* C₈H₁₅FN₆O₄S (#2): ML-r2SCAN+rVV10 electron DOS mass m_de 7.6 mₑ
* C₁₄Ho₄Cl₄F₆ (#2): ML-r2SCAN+rVV10 electron DOS mass m_de 2.44 mₑ
* ordered MgTe₀.₇₅Se₀.₂₅ (#25): ML-r2SCAN+rVV10 electron DOS mass m_de 0.228 mₑ
* C₁₆H₂₀Cu₂BeN₂O₂₂ (#2): ML-r2SCAN+rVV10 electron DOS mass m_de 11.7 mₑ
* Li3NbCu2Ag4As8O28 (Cm): ML-r²SCAN electron DOS mass m_de 10.5 mₑ
* BaCeNd₃Cr₁₀O₂₁ (#148): ML-r2SCAN+U electron DOS mass m_de 4.5 mₑ
* V₂FePdSn₂ (#122): ML-r²SCAN electron DOS mass m_de 2.08 mₑ
* Ca₂Mn₄Bi₃F₂₁ (#2): ML-r2SCAN+U electron DOS mass m_de 2.8 mₑ
* KRb₂CrH₆ (#225): ML-r²SCAN electron DOS mass m_de 1.85 mₑ
* Na₇Ca₄AlTc₂O₁₄ (#12): ML-r²SCAN electron DOS mass m_de 8.6 mₑ
* NaMnV2O7 (C2): ML-r2SCAN+U electron DOS mass m_de 3.2 mₑ
* Cs3SiTe3 (C2/m): ML-r2SCAN+rVV10 electron DOS mass m_de 0.92 mₑ
* Mg2AlFeCo2O8 (P3m1): ML-r2SCAN+U electron DOS mass m_de 7.2 mₑ
* SrPbBr₄ (#12): ML-r2SCAN+rVV10 electron DOS mass m_de 0.84 mₑ
* KCs₂AgBr₄ (#63): ML-r2SCAN+rVV10 electron DOS mass m_de 0.41 mₑ
* C₂₁H₁₄N₂O₃ (#2): ML-r2SCAN+rVV10 electron DOS mass m_de 7.2 mₑ
* B14H18Br2N2S2 (P21/c): ML-r2SCAN+rVV10 electron DOS mass m_de 4.4 mₑ
* PbTi(YO₃)₂ (#148): ML-r²SCAN electron DOS mass m_de 5.4 mₑ
* K2CaBr2F2 (I4/mmm): ML-r2SCAN+rVV10 electron DOS mass m_de 0.43 mₑ
* ordered Cs₀.₅Na₀.₅Cl (#63): ML-r2SCAN+rVV10 electron DOS mass m_de 0.40 mₑ
* Na₃UMg₂Te₆ (#12): ML-r2SCAN+rVV10 electron DOS mass m_de 7.7 mₑ
* C₁₀H₂₆Al₃N₄O₂₀P₄ (#2): ML-r2SCAN+U+rVV10 electron DOS mass m_de 11.8 mₑ
* MnGa₂Te₃S (#1): ML-r²SCAN electron DOS mass m_de 1.16 mₑ
* CdRh₂S₄ (#227): ML-r²SCAN electron DOS mass m_de 1.21 mₑ
* Tl2CdSnCl6 (R3): ML-r2SCAN+rVV10 electron DOS mass m_de 1.05 mₑ
* Ag₂BeSnSe₄ (#82): ML-r2SCAN+rVV10 electron DOS mass m_de 0.131 mₑ
* Cs₂KPaS₄ (#10): ML-r2SCAN+rVV10 electron DOS mass m_de 10.4 mₑ
* NbSbO₄ (#52): ML-r²SCAN electron DOS mass m_de 4.3 mₑ
* C10H6F2Cl4LiO2 (C2/c): ML-r2SCAN+rVV10 electron DOS mass m_de 7.4 mₑ
* MgHgSnO₄ (#3): ML-r²SCAN electron DOS mass m_de 0.28 mₑ
* AgNiCo2F8 (Cmmm): ML-r2SCAN+U electron DOS mass m_de 5.2 mₑ
* Ca₂BiPaO₆ (#148): ML-r²SCAN electron DOS mass m_de 13.5 mₑ